crystal, symmetry, functional, plasma frequency [eV]
Sr5Mg2Pd, I4/mmm, ML-r2SCAN, 2.8